Machine-learning estimates, not calculations

crystal & method & remark & W$_{sep}$ [J/m2] \\
\hline
BAs(110) covered by Mg$_2$Sn(110) & estimated r²SCAN+rVV10 & - & 1.19 \\
AlSb(111)A covered by MgB$_2$(10-11) & estimated r²SCAN+rVV10 & this method failed a lab check: work of separation & 1.32 \\
Mg$_2$Sn(111) covered by WSe$_2$(0001) & estimated r²SCAN+rVV10 & - & 0.39 \\
Fdd2 Y3Ge5(001) on P4/nmm ThOS(001) & estimated r²SCAN+rVV10 & this method failed a lab check: work of separation & 0.87 \\